Machine-learning estimates, not calculations

## hexagonal Hf3Al3C5(0001)/tetragonal LuPO4(110)
estimated r2SCAN+rVV10 results
remark: this method failed a lab check: work of separation
work of interfacial separation: 1.79 J/m²

## Heusler Co2FeSi(110)/bcc W(110)
estimated r2SCAN+rVV10 results
work of interfacial separation: 5.03 J/m²

## P4/mcc TaTe4(100) on Pnma BiF3(010)
estimated r2SCAN+rVV10 results
remark: this method failed a lab check: work of separation
work of interfacial separation: 0.26 J/m²

## Pt3Sn(111) in contact with BeO(11−20)
estimated r2SCAN+rVV10 results
remark: this method failed a lab check: a work of adhesion's change between two substrates
work of separation (WoS): 0.58 J/m²

## P6/mmm VB2(10-12) on P4/nmm TaMoN(001)
estimated r2SCAN+rVV10 results
work of interfacial separation: 3.29 J/m²

## Ba(110) on BaO-ended BaTiO3(001) (cubic perovskite structure)
estimated r2SCAN+rVV10 results
remark: this method failed a lab check: a work of adhesion's change between two substrates
work of separation (WoS): 0.42 J/m²

## fcc Ni(110)/cubic LuRh2(110)
estimated r2SCAN+rVV10 results
work of interfacial separation: 3.92 J/m²

## hexagonal TiB2(10-12)/rutile RuO2(101)
estimated r2SCAN+rVV10 results
work of interfacial separation: 4.58 J/m²

## fcc Pd(111)/cubic BaSnO3(110)
estimated r2SCAN+rVV10 results
remark: this method failed a lab check: work of separation
work of interfacial separation: 1.57 J/m²

## cubic InP(110)/cubic CsH(100)
estimated r2SCAN+rVV10 results
work of interfacial separation: 0.58 J/m²

## Pnma SrNbO3(010) on Cmcm YSi(111)
estimated r2SCAN+rVV10 results
work of interfacial separation: 1.8 J/m²

## tetragonal HfH2(101)/CrB-type NiB(110)
estimated r2SCAN+rVV10 results
work of interfacial separation: 3.4 J/m²

## tetragonal Nb3Si(100)/β-W(100)
estimated r2SCAN+rVV10 results
work of interfacial separation: 5.74 J/m²

## hexagonal Co(10-10)/B2 TbMg(111)
estimated r2SCAN+rVV10 results
work of interfacial separation: 3.15 J/m²

## tetragonal TiAl(110)/trigonal Co2AlSi2(0001)
estimated r2SCAN+rVV10 results
work of interfacial separation: 3.23 J/m²

## P63/mmc Cd(0001) on P6/mmm VB2(10-12)
estimated r2SCAN+rVV10 results
work of interfacial separation: 2.07 J/m²

## cubic ScAl3(111)/monoclinic MoO2(100)
estimated r2SCAN+rVV10 results
work of interfacial separation: 2.18 J/m²

## Au(001) in contact with Mo2N(100)
estimated r2SCAN+rVV10 results
remark: this method has passed no lab check, and failed one on pairs that react
work of separation (WoS): 2.78 J/m²

## tetragonal ZrAl3(001)/fluorite-type PrH2(110)
estimated r2SCAN+rVV10 results
work of interfacial separation: 1.51 J/m²

## hexagonal WN(10-12)/tetragonal Ca2ZnN2(001)
estimated r2SCAN+rVV10 results
remark: this method failed a lab check: work of separation
work of interfacial separation: 2.84 J/m²

## tetragonal SnO2(110)/β-Lu2Si2O7(010)
estimated r2SCAN+rVV10 results
work of interfacial separation: 1.2 J/m²

## cubic CdF2(110)/orthorhombic HfGeTe4(010)
estimated r2SCAN+rVV10 results
work of interfacial separation: 0.32 J/m²

## tetragonal Mo3B2(100)/cubic AgCl(100)
estimated r2SCAN+rVV10 results
remark: this method failed a lab check: work of separation
work of interfacial separation: 2.43 J/m²

## rhombohedral CdCl2(0001)/tetragonal AgGaSe2(110)
estimated r2SCAN+rVV10 results
work of interfacial separation: 0.17 J/m²